amorphous Al86Sb14 oxynitride with 50% N / ML-r2SCAN with HSE06's shift (remark: a learned potential made the glass; this method failed a lab check) / estimated Tauc gap 3.52 eV
NaAg₇Ga₈O₁₆ (P1) / ML-DFT (r2SCAN) / shear modulus 21.4 GPa
MoIr (P63mc), (0001) surface / ML-RPBE / adsorption energy of S by RPBE -2.22 eV
Nb₂AlC/H-terminated diamond (111) interface / ML-DFT (r2SCAN) / interface energy 1.11 J/m²
AcCe2Hf2Zr4N9 (Pm-3m) / ML-DFT (r2SCAN) / bulk modulus 205 GPa
I4mm Pb2ZrTiO6(100) [perovskite (110)] on Fd-3m C(100) / ML-r2SCAN+rVV10 with HSE06 band edges / valence offset (film less substrate) -1.30 eV
Sn₄PoRh₃ (Pm-3m) / ML-r2SCAN+rVV10 (remark: without LO-TO splitting) / highest zone-center phonon 177 cm⁻¹
IrSn2 on Si(001), with segregated Sr / ML-r2SCAN with HSE06 band edges (remark: this method failed a lab check) / electron barrier 0.51 eV